We used a machine-learned model to estimate what the named method would give for every value below; these are not calculations or measurements. Some random noise has been added.

With estimated DFT (r2SCAN), the segregation energy (negative when the best interface site is more stable than a site inside the semiconductor) for substitutional silicon at the plane of contact between ZrSi and Ge (111) (remark: an idealized interface) is about 0.0 eV.
For interstitial tungsten at the Si (110) face beneath a layer of TiIr (remark: an idealized interface), the minimum segregation energy (interface minus semiconductor interior, at the most favourable site) expected from estimated DFT (r2SCAN) is -3.1 eV.
The entry for the S_Ge substitutional defect at the junction of NbSi2 and Ge (110) (remark: an idealized interface) records the estimated DFT (r2SCAN) dopant segregation energy (best interface site relative to the semiconductor interior, negative if the interface is preferred) as about -2.62 eV.
The estimated DFT (r2SCAN) segregation energy per atom (most stable interface position minus a position inside the semiconductor) for one chlorine atom in an interstitial position at the interface between GdSi2 and Si (110) (remark: an idealized interface) is -6.95 eV.
For a system consisting of a single beryllium atom replacing Si at the interface between Rh2Sb and Si (001) (remark: an idealized interface), the estimated DFT (r2SCAN) best-site segregation energy is -1.9 eV.
The dopant segregation energy (best interface site relative to the semiconductor interior, negative if the interface is preferred) obtained with estimated DFT (r2SCAN) for substitutional selenium on the Si site at the plane of contact between Er and Si (110) (remark: an idealized interface) is about -2.42 eV.
Next is the Na_i defect in the interfacial region of Er/Si (111) (remark: an idealized interface), where estimated DFT (r2SCAN) puts the segregation energy (best interface site versus semiconductor bulk, negative values favour pile-up) at -1.3 eV.
The estimated DFT (r2SCAN) number for the segregation energy (minimum dopant energy over interface sites minus its energy within the semiconductor) of the manganese interstitial at an interface site in the Rh (fcc)/Si (001) stack (remark: an idealized interface) is -1.77 eV.
